{"formula": "IrRhTiV", "sg": "No. 47", "xc": "ML-r2SCAN", "plasmonic figure of merit −ε′/ε″ at 633 nm": 0.0}
{"formula": "amorphous Sb16Ge14Se70", "xc": "ML-r²SCAN+rVV10", "remark": "a learned potential made the glass", "average distance between bonded atoms [Å]": 2.48}
{"formula": "Ca2AuZn", "sg": "P21/m", "xc": "ML-r2SCAN", "absorption cross section per unit volume of a small sphere in water from 400 to 700 nm [μm²/μm³]": 42}
{"formula": "ScMnGe", "sg": "No. 189", "xc": "ML-r2SCAN", "energy of the lowest plasmon mode [eV]": 16}
{"formula": "InRuY2P", "sg": "No. 123", "xc": "ML-r2SCAN", "elastic constant C12 [GPa]": 55}
{"formula": "Al16Os7Sc6", "sg": "No. 225", "xc": "ML-r2SCAN", "mean interband ε″ (800–2500 nm)": 44}
{"formula": "ZrP", "sg": "R3m", "xc": "ML-r2SCAN", "reflectance at a wavelength of 650 nm [%]": 52}
{"formula": "Hf3Se2", "sg": "No. 7", "xc": "ML-r²SCAN+rVV10", "F_vib(100 K) [meV atom⁻¹]": 22}